Estimates for ideal, clean interfaces

1. film of orthorhombic SrSn(010) on cubic LiZnN(110): estimated r²SCAN+rVV10 (remark: this method failed a lab check: work of separation) W_sep 1.11 J/m²
2. OsO2(110)/Os(0001) interface: estimated r²SCAN+rVV10 (remark: this method has passed no lab check, and failed one on pairs that react) W_sep 2.57 J/m²
3. film of orthorhombic MoGe2(001) on hexagonal Mg(10-10): estimated r²SCAN+rVV10 W_sep 2.16 J/m²
4. film of hexagonal BaAg5(0001) on hexagonal LaCu2(0001): estimated r²SCAN+rVV10 W_sep 2.08 J/m²
5. film of cubic ScRh3(100) on orthorhombic BaTiO3(010): estimated r²SCAN+rVV10 (remark: this method failed a lab check: work of separation) W_sep 1.62 J/m²
6. film of hexagonal MoN(10-11) on cubic Al(111): estimated r²SCAN+rVV10 W_sep 2.75 J/m²
7. Cmcm Pd3Te2(021) on R-3 CrGeTe3(0001): estimated r²SCAN+rVV10 (remark: this method failed a lab check: work of separation) W_sep 0.63 J/m²
8. film of cubic MgCu2(111) on cubic LaMg(111): estimated r²SCAN+rVV10 W_sep 2.49 J/m²
9. film of cubic Rh(100) on hexagonal Mo2GaC(10-10): estimated r²SCAN+rVV10 W_sep 3.4 J/m²
10. film of rhombohedral PtCoO2(0001) on cubic V3Sb(110): estimated r²SCAN+rVV10 W_sep 7.07 J/m²
11. Pt(001) on V2C(111) (ζ-Fe2N structure): estimated r²SCAN+rVV10 (remark: this method has passed no lab check, and failed one on pairs that react) W_sep 4.84 J/m²
12. film of cubic La2Zr2O7(110) on cubic BaF2(110): estimated r²SCAN+rVV10 W_sep 0.64 J/m²
13. film of rhombohedral Sb2Te2Se(0001) on trigonal MgCl2(0001): estimated r²SCAN+rVV10 W_sep 0.18 J/m²
14. film of orthorhombic TiB(001) on monoclinic GaTe(20-1): estimated r²SCAN+rVV10 (remark: this method failed a lab check: work of separation) W_sep 0.95 J/m²
15. film of cubic VRh3(110) on cubic LaNi2(110): estimated r²SCAN+rVV10 W_sep 4.37 J/m²
16. film of hexagonal La(0001) on cubic SrHg(111): estimated r²SCAN+rVV10 W_sep 1.53 J/m²
17. film of hexagonal NbAu2(11-20) on tetragonal MgGeP2(110): estimated r²SCAN+rVV10 (remark: this method failed a lab check: work of separation) W_sep 2.11 J/m²
18. film of tetragonal HfSiO4(110) on tetragonal Li2CN2(101): estimated r²SCAN+rVV10 W_sep 0.5 J/m²
19. film of cubic V(110) on cubic NdSe(100): estimated r²SCAN+rVV10 W_sep 2.28 J/m²
20. film of hexagonal BaAgP(10-10) on cubic SnF3(100): estimated r²SCAN+rVV10 W_sep 0.85 J/m²
21. NiSi(210)/Ga(010) interface: estimated r²SCAN+rVV10 (remark: this method has passed no lab check, and failed one on pairs that react) W_sep 2.25 J/m²
22. Pm-3m VTc(100) on Pm-3m RuAl(100): estimated r²SCAN+rVV10 W_sep 8.75 J/m²
23. film of cubic ScS(100) on cubic ZrRh3(100): estimated r²SCAN+rVV10 W_sep 2.86 J/m²
24. Pd2Si(10−11)/RuAl(110) interface: estimated r²SCAN+rVV10 (remark: this method has passed no lab check, and failed one on pairs that react) W_sep 3.39 J/m²
25. P42/mnm MgF2(100) on P-4m2 InGaSb2(112) [zincblende (110)]: estimated r²SCAN+rVV10 W_sep 0.36 J/m²
26. film of rhombohedral Pt3Te4(0001) on rhombohedral SrCN2(01-12): estimated r²SCAN+rVV10 (remark: this method failed a lab check: work of separation) W_sep 0.34 J/m²
27. film of cubic Ag(111) on rhombohedral GaF3(01-12): estimated r²SCAN+rVV10 (remark: this method failed a lab check: work of separation) W_sep 0.55 J/m²
28. film of hexagonal Cd(10-11) on orthorhombic Cd2GeAs4(001): estimated r²SCAN+rVV10 (remark: this method failed a lab check: work of separation) W_sep 0.79 J/m²
29. film of tetragonal Ag2BaGeS4(001) on cubic CdTe(100): estimated r²SCAN+rVV10 W_sep 0.68 J/m²
30. film of cubic LaRu2(111) on tetragonal V8N(100): estimated r²SCAN+rVV10 W_sep 3.41 J/m²
31. P63/mmc MgMoN2(10-12) on Fm-3m NaCl(100): estimated r²SCAN+rVV10 W_sep 0.37 J/m²
32. film of hexagonal CdBr2(0001) [4H polytype] on trigonal Nd2O2Se(0001): estimated r²SCAN+rVV10 W_sep 0.47 J/m²